crystal & space group & theory & remark & result \\
\hline
Nb7Pt & R-3m, No. 166 & ML-r²SCAN, quasi-harmonic to first order & - & r2SCAN-calculated average linear thermal expansivity at room temperature 6.6 ×10⁻⁶ K⁻¹ \\
CrB-structured YSi(111) covered by Cd(0001) & - & ML-r²SCAN+rVV10 & this method failed a lab check & separation work 1.33 J m-2 \\
Al0.4375Ga0.5625As0.4375Sb0.5625/InP on Ge0.90625Sn0.09375(110) & - & ML-HSE06 with spin–orbit coupling & this method failed a lab check & conduction band lineup (InP measured from Al0.4375Ga0.5625As0.4375Sb0.5625) -0.36 eV \\
amorphous HfSiO4–HfMo interface & - & ML-r²SCAN & a learned potential made the glass; this method failed a lab check & eWF 3.97 eV \\